Estimates, from a fitted model

# ML-estimated dielectric constant; ML-estimated thermal conductivity [W/(m K)]; ML-estimated mean atomic volume [Å³]
PbZr0.74Ti0.26O3: 130 1.3 13.98
europium(II) bromide (P21/c): 7.8 1.0 31.8
SiH5BrSeN2O4: 5.1 1.0 12.29
CsLaH2Se2O9: 8 1.3 15.54
Ba2Ca(LaO3)2: 31 1.4 17.96
NaMgVO4: 8 3.5 11.96
SrH2WO5: 10 1.6 12.15
magnesium germanium arsenide: 12 8 24.3
Mn3F10: 5.6 3.2 12.63
Ba0.12Sr0.88TiO3 (Pm-3m): 380 7.1 12.05
Ba1.9Ca0.1InNbMo0.02O6.06: 33 3.4 14.14
Sr3Al2Si3S12: 9 1.5 22.9
In4N2Se3: 13 4.9 22.3
Ba0.372Sr0.558Zn2.022Ga0.048O3: 13 2.0 13.72
SrLi2V2O7: 9 2.1 13.06
Sr2MgGe1.94Si0.06O7: 9 2.2 14.85
KPICl7: 6.1 0.68 29.3
MgP2: 9 7.2 22.4
Mg2CdGe2S7: 9 1.2 22.0
Ba4NdSc3Te10 (Cm): 17 0.63 34.2
Eu0.5Ca0.5AlO3: 16 5.4 10.47
Ti0.8Sn0.2PbO3: 190 1.5 13.03
YFe2Se4: 18 2.0 22.2
SrSi2PbS6: 19 0.78 23.1